Machine-learning estimates, not calculations

ErMg(110)/YMg(100) stack | ML-estimated r²SCAN+rVV10 | work of separation: 2 J/m²
Pt(100)/Pr2O2Te(103) stack | ML-estimated r²SCAN+rVV10 (remark: this method failed a lab check: work of separation) | work of separation: 2.09 J/m²
Pnnm FeAs2(101) on Cmcm Sr3Sn2O7(100) | ML-estimated r²SCAN+rVV10 | work of separation: 0.9 J/m²
CdAs2O6(10-12)/KAlF4(001) stack | ML-estimated r²SCAN+rVV10 | work of separation: 0.35 J/m²
P63/mmc NiSb(0001) on I4/mmm Ba2ZnN2(110) | ML-estimated r²SCAN+rVV10 (remark: this method failed a lab check: work of separation) | work of separation: 1.92 J/m²
Re(10-10)/Pt5Se4(001) stack | ML-estimated r²SCAN+rVV10 | work of separation: 2.69 J/m²
LaSb(100)/HfN(100) stack | ML-estimated r²SCAN+rVV10 | work of separation: 1.42 J/m²
Pd(110)/Si(100) stack | ML-estimated r²SCAN+rVV10 (remark: this method failed a lab check: work of separation) | work of separation: 5.26 J/m²